Machine-learning estimates, not calculations

NbRh<sub>3</sub>(100) on an AuSn(0001) substrate | estimated r²SCAN+rVV10 | work of separation: 3.38 J/m²